Estimated by a model fitted to DFT

* GaP, Na hopping between interstitial positions, q = +1: surrogate HSE06 migration barrier 1.05 eV
* 2H-MoS2 (P63/mmc, hexagonal), W at the Mo position next to a F interstitial defect: ML-estimated HSE06 binding energy (positive if they attract) (Fermi level at the valence band's top) -0.1 eV